glassy Si<sub>26</sub>B<sub>49</sub>C<sub>25</sub> (mass density 2.218 g cm⁻³)
functional: ML-r²SCAN+rVV10
remark: a learned potential made the glass
energy of formation ΔE<sub>f</sub>: 0.35 eV atom⁻¹

CsSrCdBi (P4/nmm)
functional: ML-HSE06
predicted bandgap: 0.57 eV

P-4m2 Si3Ge(110) [diamond structure (100)] on P21/m HfSe3(001)
functional: ML-r²SCAN+rVV10
remark: this method failed a lab check
ideal work of separation: 0.89 J m-2

bilayer niobium
functional: ML-r²SCAN+rVV10
remark: this method failed a lab check
W<sub>sep</sub>: 0.402 J m-2

B<sub>2</sub>SiSr<sub>5</sub> (I4/mcm), neutral B-site vacancy (V<sub>B</sub>), B-rich chemical potentials
functional: ML-r2SCAN
defect formation energy: 0.96 eV

AsFrO<sub>4</sub>Zn (P2<sub>1</sub>/m)
functional: ML-r2SCAN
CBM effective mass: 0.41 m_0

Hf<sub>2</sub>O<sub>6</sub>Zr (Pca2<sub>1</sub>)
functional: ML-r²SCANh
high-frequency dielectric constant ε<sub>∞</sub>: 4.56

amorphous Hf76Al21Ca3
functional: ML-r2SCAN
remark: a learned potential made the glass
energy of formation ΔE<sub>f</sub>: -0.04 eV atom⁻¹

MgGeO<sub>3</sub>(11-1) (C2/c) deposited on ZnSe(110) (F-43m)
functional: ML-r²SCAN+rVV10
remark: this method failed a lab check
ideal work of separation: 0.60 J m-2

La<sub>8</sub>PtS<sub>3</sub>Te<sub>4</sub> (R-3m)
functional: ML-HSE06
predicted bandgap: 0.00 eV

glassy Hf<sub>0.56</sub>Lu<sub>0.44</sub>O<sub>1.454</sub>N<sub>0.217</sub>
functional: ML-r²SCAN+rVV10
remark: a learned potential made the glass
Young's modulus (Y): 138 GPa

HfLa<sub>2</sub>O<sub>5</sub> (Pnnm)
functional: ML-HSE06
predicted bandgap: 5.11 eV